Learned estimates of DFT results for known or invented materials:

Within ML-DFT (r2SCAN), the interface between crystalline Ru$_3$Ta and a-Al$_2$O$_3$, with 7 interfacial O atoms per nm² (remark: a learned potential made the glass) is found to have a rigid work of separation of 1.94 J/m2.
the interface between Pd$_3$Be and a-ZrO$_2$, with 7 interfacial O atoms per nm² was studied in ML-DFT (r2SCAN) (remark: a learned potential made the glass), where its rigid work of separation equals 3.44 J/m2.
Within ML-DFT (r2SCAN), the interface between Fe$_3$Zn and a-HfO$_2$ (remark: a learned potential made the glass) is found to have a rigid work of separation of 1.44 J/m2.
Within ML-DFT (r2SCAN), Ir3Mo on amorphous HfSiO4 (remark: a learned potential made the glass) is found to have a rigid work of separation of 1.29 J/m2.
Within ML-DFT (r2SCAN), the interface between Ir$_3$Mo and a-ZrO$_2$, with 7 interfacial O atoms per nm² (remark: a learned potential made the glass) is found to have a rigid work of separation of 2.60 J/m2.
Within ML-DFT (r2SCAN), the interface between LaSn and a-SiO$_2$ (remark: a learned potential made the glass) is found to have a rigid work of separation of 1.71 J/m2.
the interface between Ba$_3$Au and a-ZrO$_2$, with 4.5 interfacial O atoms per nm² was studied in ML-DFT (r2SCAN) (remark: a learned potential made the glass), where its rigid work of separation equals 2.98 J/m2.
the interface between crystalline HfTi and a-Al$_2$O$_3$ was studied in ML-DFT (r2SCAN) (remark: a learned potential made the glass), where its rigid work of separation equals 4.25 J/m2.
largely disordered Al3Ir on amorphous HfO2 was studied in ML-DFT (r2SCAN) (remark: a learned potential made the glass), where its rigid work of separation equals 2.64 J/m2.
Within ML-DFT (r2SCAN), the interface between NbSi$_3$ and a-HfO$_2$ (remark: a learned potential made the glass) is found to have a rigid work of separation of 1.71 J/m2.
Within ML-DFT (r2SCAN), largely disordered LuTi on amorphous HfSiO4 (remark: a learned potential made the glass) is found to have a rigid work of separation of 3.91 J/m2.
Within ML-DFT (r2SCAN), the interface between crystalline Ru$_3$Mo and a-ZrO$_2$ (remark: a learned potential made the glass) is found to have a rigid work of separation of 2.17 J/m2.
Within ML-DFT (r2SCAN), the interface between Hf$_3$Y and a-HfO$_2$ (remark: a learned potential made the glass) is found to have a rigid work of separation of 3.64 J/m2.
Within ML-DFT (r2SCAN), the interface between RhSr and a-HfO$_2$ (remark: a learned potential made the glass) is found to have a rigid work of separation of 2.39 J/m2.
Within ML-DFT (r2SCAN), the interface between crystalline La$_3$Mo and a-Al$_2$O$_3$ (remark: a learned potential made the glass) is found to have a rigid work of separation of 3.30 J/m2.
the interface between crystalline NiOs and a-HfO$_2$ was studied in ML-DFT (r2SCAN) (remark: a learned potential made the glass), where its rigid work of separation equals 1.75 J/m2.
the interface between crystalline Ti$_3$Ta and a-Al$_2$O$_3$ was studied in ML-DFT (r2SCAN) (remark: a learned potential made the glass), where its rigid work of separation equals 4.22 J/m2.
Within ML-DFT (r2SCAN), the interface between crystalline Pt$_3$Hf and a-Al$_2$O$_3$ (remark: a learned potential made the glass) is found to have a rigid work of separation of 2.54 J/m2.
the interface between HfCa and a-ZrO$_2$ was studied in ML-DFT (r2SCAN) (remark: a learned potential made the glass), where its rigid work of separation equals 3.48 J/m2.
Within ML-DFT (r2SCAN), HfZr on amorphous Al2O3 (remark: a learned potential made the glass) is found to have a rigid work of separation of 3.79 J/m2.
Within ML-DFT (r2SCAN), RuSn on amorphous Al2O3 (remark: a learned potential made the glass) is found to have a rigid work of separation of 0.32 J/m2.
Within ML-DFT (r2SCAN), the interface between MgHf and a-HfO$_2$ (remark: a learned potential made the glass) is found to have a rigid work of separation of 2.29 J/m2.
Within ML-DFT (r2SCAN), the interface between crystalline CdTi and a-HfO$_2$, with 7 interfacial O atoms per nm² (remark: a learned potential made the glass) is found to have a rigid work of separation of 3.57 J/m2.
Within ML-DFT (r2SCAN), the interface between Hf$_3$Ru and a-Al$_2$O$_3$ (remark: a learned potential made the glass) is found to have a rigid work of separation of 3.48 J/m2.
Within ML-DFT (r2SCAN), the interface between Re$_3$Pt and a-Al$_2$O$_3$ (remark: a learned potential made the glass) is found to have a rigid work of separation of 1.75 J/m2.
ScTa on amorphous SiO2 was studied in ML-DFT (r2SCAN) (remark: a learned potential made the glass), where its rigid work of separation equals 3.44 J/m2.
Within ML-DFT (r2SCAN), the interface between Ta$_3$Nb and a-Al$_2$O$_3$ (remark: a learned potential made the glass) is found to have a rigid work of separation of 3.08 J/m2.
Ta3Mn on amorphous Al2O3 was studied in ML-DFT (r2SCAN) (remark: a learned potential made the glass), where its rigid work of separation equals 2.88 J/m2.
the interface between CaTa and a-Al$_2$O$_3$, with 2 interfacial O atoms per nm² was studied in ML-DFT (r2SCAN) (remark: a learned potential made the glass), where its rigid work of separation equals 2.77 J/m2.
Within ML-DFT (r2SCAN), the interface between OsTa and a-ZrO$_2$, with 2 interfacial O atoms per nm² (remark: a learned potential made the glass) is found to have a rigid work of separation of 3.81 J/m2.
the interface between crystalline Ir$_3$Lu and a-ZrO$_2$, with 4.5 interfacial O atoms per nm² was studied in ML-DFT (r2SCAN) (remark: a learned potential made the glass), where its rigid work of separation equals 3.95 J/m2.
Within ML-DFT (r2SCAN), the interface between largely disordered BeSr and a-Al$_2$O$_3$ (remark: a learned potential made the glass) is found to have a rigid work of separation of 3.00 J/m2.